Neural-network predictions for materials that may not exist (not simulated directly)

With ML-r²SCAN, we obtain for B₃Ca₄O₁₀Tb [Cm] an electron Fröhlich coupling constant of 2.9.

Calculations on As₂Se₄Sr [R-3c] with ML-r2SCAN+rVV10 yield a minimum lattice thermal conductivity κ_min of 0.40 W m-1 K-1.

Calculations on Cu₃SeTaTe₃ [Pm] with ML-r2SCAN+rVV10 shifted to the HSE06 gap yield an E_onset (direct absorption, α = 10/μm) of 2.4 eV.

With ML-r2SCAN + SOC, we obtain for SrTe₄Y₂ [Pnma] a magnitude of the conduction-band spin splitting of 0 meV.

With ML-r²SCAN, we obtain for BeO₅Ti₂ [Cmcm] a band gap pressure coefficient of 2 meV/GPa.

Calculations on CaP₂ [Pna2₁] with ML-r²SCAN yield an e⁻ polaron eff. mass of 0.9 m_0.

With ML-r²SCAN, we obtain for CsGaO₈W₂ [P2/c] a sum of infrared (IR) band intensities of 9810 km/mol.

With ML-r²SCAN, we obtain for BeHO₃P [R-3] a F_vib(298 K) of 120 meV/atom.